Estimates for ideal, clean interfaces

| Compound | Theory | Ideal work of separation (W_sep) [J/m^2] |
|---|---|---|
| cubic AgCl(100)/orthorhombic GdScO3(001) stack | ML-r²SCAN+rVV10 | 0.98 |
| cubic ScAl3(111)/hexagonal Zr(10-11) stack | ML-r²SCAN+rVV10 | 2.97 |